Neural-network predictions for known or invented materials (not first-principles results):

Compound & Space group & Case & Functional & Remark & Result \\
\hline
InI2O3F3 & Fddd & - & ML-GW (G0W0@r2SCAN) & - & predicted band-gap energy (incl. SOC) 4.8 eV \\
GaO2 & P-3m1, trigonal & - & ML-r2SCAN+U+rVV10 and r2SCAN+U & - & Frohlich constant for electrons 2.1 \\
BaMg2TiO5 & Immm, orthorhombic & - & ML-r²SCAN & - & hole-polaron binding energy Eb 283 meV \\
Pd6Au5Bi & Cmmm, orthorhombic & - & ML-r²SCAN & - & interband part of Im ε(ω) at a photon energy of 1.25 eV 34 \\
Ta3WRu2 & P4/mmm & - & ML-r²SCAN & - & optical reflectivity R at 550 nm 58 % \\
HLuAs2O7 & C2, monoclinic & - & ML-r2SCAN + SOC & - & valence-band linear Rashba/Dresselhaus spin-splitting coefficient 0.090 eV Å \\
Co3AuAl4 & P4/mmm & - & ML-r²SCAN & - & spin polarization at the Fermi level 17 % \\
HfNbIr6 & P4/mmm, tetragonal & - & ML-r²SCAN & - & interband part of Im ε(ω) at a photon energy of 3 eV 33 \\
MnRhB2 & Pmn21 & - & ML-PBEsol & - & magnetisation μ0M 0.56 T \\
Co2Ag2HgIBr6 & P-3m1, trigonal & - & ML-r2SCAN+U+rVV10 shifted to the HSE06 gap & - & coefficient of direct absorption for 589 nm light 0 per μm \\
KMnRuO6 & P212121, orthorhombic & - & ML-r²SCAN & - & electron density-of-states effective mass 7 m_e \\
YMn4W3N & Cmcm, orthorhombic & - & ML-r²SCAN & - & maximum atomic magnetic moment μ_max 3.0 Bohr magnetons \\
PdSnSe3 & C2/m, monoclinic & - & ML-rev-vdW-DF2 & - & cell volume per atom 26 Å³/atom \\
C10H6Br2 & Pnma & - & ML-r2SCAN+rVV10 shifted to the HSE06 gap & - & long-wavelength limit of the optical refractive index n∞ 2.0 \\
Zn4SeS3 & P-43m & Gd on Zn's site, in the growth that favours it most & ML-r2SCAN with HSE06 band edges & further charges may be stable & formation energy (charge +1, Fermi level at VBM) -0.4 eV \\
ordered GeTe0.125Se0.5S0.375 & P1, triclinic & - & ML-rev-vdW-DF2 & - & cell volume per atom 24 Å³/atom \\